ML estimates for possibly hypothetical materials (not first-principles results)

formula; symmetry; system; method; remark; result
BaSrTiS4; P21/m; -; ML-r²SCAN+rVV10; -; bulk modulus B 36.2 GPa
Sr2LaTaO6; P21/c; -; ML-r2SCAN meta-GGA; -; electronic dielectric constant 4.11
Al0.625Ga0.375As0.875Sb0.125/In0.125Ga0.875As0.75P0.25 interface on AlAs0.75P0.25(110); -; -; ML-HSE06+SOC; this method failed a lab check; band offset VBM(Al0.625Ga0.375As0.875Sb0.125) − VBM(In0.125Ga0.875As0.75P0.25) 0.01 eV
Ga7AlP8; F-43m; Mg_Ga; an ML model of the study of a defect (r²SCAN, against HSE06's band edges); further charges may be stable; mid-gap defect formation energy in the most favourable chemical-potential limit 0.41 eV
ScZr5Cu2Pd2Si7S2; Pmmn; -; ML-DFT-LDA; -; predicted bandgap 0.00 eV
Ag alloyed with Li (T = 800 K); -; -; ML-r2SCAN meta-GGA; -; ΔG_seg at grain boundaries -0.09 eV
Ni7SnIr16O32; I-42m; -; ML-r²SCAN+U; -; bulk modulus B 198 GPa
Ga0.6875In0.3125As/Hg0.4375Zn0.125Mg0.4375S0.75Te0.25 interface on GaAs(110); -; -; ML-HSE06+SOC; this method failed a lab check; band offset CBM(Hg0.4375Zn0.125Mg0.4375S0.75Te0.25) − CBM(In0.3125Ga0.6875As) -0.20 eV
SbP3Te6; P21/m; (201) surface plane; ML-r²SCAN+rVV10; -; VBM depth below vacuum 4.83 eV
Sr10Bi4O3; I4/mmm; -; ML-r²SCAN+rVV10, from the Fermi surface; -; mean intraband plasma frequency 2.35 eV
RbO(011) (Immm)/AlInN2(010) (Pmc21) [wurtzite (10-10)] junction; -; -; ML-r²SCAN+rVV10; this method failed a lab check; separation work 0.60 J m-2
YCuP; P-6m2; -; ML-r2SCAN meta-GGA; -; resistivity ρ at 300 K 28.4 micro-ohm cm
Fm-3m Ca(110) on Pbcn MgTe2O5(010); -; -; ML-r²SCAN+rVV10 with HSE06 band edges; this method failed a lab check; electron Schottky barrier 1.03 eV
interface between Cu3Au(111) and rock salt-structured KCl(001); -; -; ML-r²SCAN+rVV10 with HSE06 band edges; -; electron Schottky barrier 3.10 eV
ZrTa3Ga2; Fmm2; (110) surface plane; ML-r2SCAN meta-GGA; -; work function φ 3.94 eV
tin aluminum gallium oxide glass (Al/(Sn+Al+Ga) = 0.14, Ga/(Sn+Al+Ga) = 0.12); -; -; ML-r²SCAN+rVV10; a learned potential made the glass; ΔE_form -1.94 eV per atom
Zr3Ti3Pd4Pt2; P2/m; -; ML-r2SCAN meta-GGA; -; plasma frequency ω_p 2.96 eV
tin indium gallium tungsten oxide glass (In/(Sn+In+Ga+W) = 0.21, Ga/(Sn+In+Ga+W) = 0.18, W/(Sn+In+Ga+W) = 0.14); -; -; ML-r²SCAN+rVV10; a learned potential made the glass; ΔE_form -1.87 eV per atom
Ba2ZrO4(001) (I4/mmm) on top of OsP2(010) (Pnnm); -; -; ML-r²SCAN+rVV10 with HSE06 band edges; -; band offset VBM(Ba2ZrO4) − VBM(OsP2) -0.08 eV
TbTe(100) (Fm-3m)/CuI(110) (F-43m) stack; -; -; ML-r²SCAN+rVV10 with HSE06 band edges; "this method failed a lab check; 4f levels left out"; electron Schottky barrier 1.02 eV
As(01-12)/single-layer GaSe contact; -; -; ML-r²SCAN+rVV10; -; unrelaxed W_sep 0.30 J m-2
Pb3GeS4; Pmn21; -; ML-r²SCAN+rVV10; -; predicted bandgap 1.20 eV
interface between AgMg(110) and SiO2(001) (α-cristobalite type); -; -; ML-r²SCAN+rVV10 with HSE06 band edges; -; electron Schottky barrier 2.71 eV
Y2SnTe4; P4/mmm; (102) surface; ML-r2SCAN meta-GGA; -; r2SCAN E_ad(OH) -0.78 eV
GdBO3; R-3c; temperature: 300; ML-r2SCAN meta-GGA; -; average lattice thermal conductivity κ_L at room temperature without isotope scattering (Boltzmann transport equation, r2SCAN) 4.0 W/(m K)
tellurium zinc oxide glass (Zn/(Te+Zn) = 0.44); -; -; ML-r²SCAN+rVV10; a learned potential made the glass; Young's modulus (Y) 51.1 GPa
TbRhPb; P-62m; -; ML-r2SCAN meta-GGA; 4f levels left out; predicted bandgap 0.00 eV
Zr13V2CuC13; Cc; -; ML-r2SCAN meta-GGA; -; bulk modulus B 204 GPa
BiIn2GaS6; P21/m; Zn on Ga's site, in the growth that favours it most; ML-r²SCAN+rVV10 with HSE06 band edges; further charges may be stable; E_form (E_F at midgap) 0.44 eV
Ir3Co/amorphous ZrO2 interface; -; -; ML-r2SCAN meta-GGA; a learned potential made the glass; rigid work of separation 2.02 J m-2
Cs3As; Fm-3m; Va_Cs; ML-r²SCAN+rVV10 with HSE06 band edges; further charges may be stable; ε(0/-) − E_v 0.24 eV
In0.5Al0.5As0.9375P0.0625/CdS interface on InP(001); -; -; ML-HSE06+SOC; this method failed a lab check; band offset VBM(In0.5Al0.5As0.9375P0.0625) − VBM(CdS) 1.13 eV